Machine-learning estimates, not calculations

{"compound": "gallium monophosphide (GaP)", "system": "interstitial Re (Re_i) diffusion, charge state +2", "method": "ML-DFT-r2SCAN", "migration barrier [eV]": 1.25}
{"compound": "zircon-type ZrSiO4", "system": "interstitial C (C_i) diffusion, charge state +4", "method": "ML-DFT-r2SCAN", "migration barrier [eV]": 1.16}
{"compound": "3C-carborundum", "system": "interstitial O (O_i) diffusion, charge state -2", "method": "ML-estimated DFT-r2SCAN", "migration barrier [eV]": 2.84}
{"compound": "diamond-cubic carbon", "system": "interstitial Bi (Bi_i) diffusion, charge state 0", "method": "estimated DFT-HSE06", "migration barrier [eV]": 5.56}
{"compound": "zircon-type hafnium(IV) silicate", "system": "interstitial C (C_i) diffusion, charge state +2", "method": "ML-predicted DFT-HSE06", "migration barrier [eV]": 1.72}
{"compound": "monoclinic hafnium(IV) oxide", "system": "interstitial N (N_i) diffusion, charge state -3", "method": "estimated DFT-HSE06", "migration barrier [eV]": 2.33}
{"compound": "β-gallium sesquioxide", "system": "interstitial Ni (Ni_i) diffusion, charge state +3", "method": "estimated DFT-r2SCAN", "migration barrier [eV]": 0.56}
{"compound": "zinc monoselenide (ZnSe)", "system": "vacancy-mediated C diffusion on the Se sublattice, charge state 0", "method": "ML-predicted DFT-r2SCAN", "migration barrier [eV]": 1.96}
{"compound": "ZnS", "space_group": "F-43m", "system": "Br migration by the interstitial mechanism, zinc-blende, charge -1", "method": "ML-DFT-HSE06", "migration barrier [eV]": 0.94}
{"compound": "columbium (Nb)", "system": "vacancy-mediated As diffusion on the Nb sublattice", "method": "ML-estimated DFT-r2SCAN", "migration barrier [eV]": 1.07}
{"compound": "TiO2", "space_group": "P42/mnm", "system": "W migration by the interstitial mechanism, rutile, charge +2", "method": "ML-estimated DFT-r2SCAN", "migration barrier [eV]": 1.93}
{"compound": "θ-aluminum(III) oxide", "system": "vacancy-mediated Se diffusion on the O sublattice, charge state +2", "method": "estimated DFT-r2SCAN", "migration barrier [eV]": 2.55}
{"compound": "gallium monoarsenide (GaAs)", "system": "interstitial vanadium diffusion, charge state +1", "method": "ML-estimated DFT-r2SCAN", "migration barrier [eV]": 0.95}
{"compound": "tetragonal zirconium(IV) oxide", "system": "interstitial Ar (Ar_i) diffusion, charge state 0", "method": "estimated DFT-HSE06", "migration barrier [eV]": 1.35}
{"compound": "bulk 2H-tungsten(IV) sulfide", "system": "interstitial Zr (Zr_i) diffusion, charge state +2", "method": "ML-predicted DFT-r2SCAN", "migration barrier [eV]": 1.6}
{"compound": "orthorhombic disilicon dinitride oxide", "system": "vacancy-mediated Se diffusion on the N sublattice, charge state +2", "method": "estimated DFT-r2SCAN", "migration barrier [eV]": 4.49}
{"compound": "fluorite-type calcium difluoride", "system": "interstitial Zr (Zr_i) diffusion, charge state +4", "method": "ML-DFT-HSE06", "migration barrier [eV]": 3.09}
{"compound": "zinc monoxide (ZnO)", "system": "interstitial Au (Au_i) diffusion, charge state -1", "method": "ML-estimated DFT-r2SCAN", "migration barrier [eV]": 0.86}
{"compound": "rutile germanium(IV) oxide", "system": "vacancy-mediated W diffusion on the Ge sublattice, charge state -2", "method": "surrogate DFT-r2SCAN", "migration barrier [eV]": 3.38}
{"compound": "titanium(III) nitride (TiN)", "system": "vacancy-mediated P diffusion on the Ti sublattice", "method": "ML-DFT-r2SCAN", "migration barrier [eV]": 3.64}
{"compound": "rhombohedral lithium metatantalate", "system": "interstitial Nb (Nb_i) diffusion, charge state +2", "method": "estimated DFT-HSE06", "migration barrier [eV]": 2.45}
{"compound": "hexagonal lanthanum sesquioxide", "system": "interstitial Pd (Pd_i) diffusion, charge state 0", "method": "ML-DFT-r2SCAN", "migration barrier [eV]": 0.74}
{"compound": "AlAs", "space_group": "F-43m", "system": "Sn migration by the interstitial mechanism, zinc-blende, charge +1", "method": "ML-predicted DFT-r2SCAN", "migration barrier [eV]": 1.22}
{"compound": "cuprite red copper oxide", "system": "interstitial Ti (Ti_i) diffusion, charge state +4", "method": "ML-DFT-r2SCAN", "migration barrier [eV]": 0.72}
{"compound": "rhombohedral lanthanum aluminium oxide", "system": "interstitial Sn (Sn_i) diffusion, charge state 0", "method": "ML-predicted DFT-r2SCAN", "migration barrier [eV]": 1.02}